Machine-learning estimates, not calculations

Crystal  Space group  Case  Method  Remark  Result
SiC  F-43m  F migration by the interstitial mechanism, 3C, charge +1  estimated HSE06  -  migration energy 2.63 eV
orthorhombic HfO₂  Pca2₁, orthorhombic  complex of vanadium in an interstitial position and Fe on the Hf site  ML-predicted HSE06  shallow levels aren't counted  ε(+1/0) − E_v 3.24 eV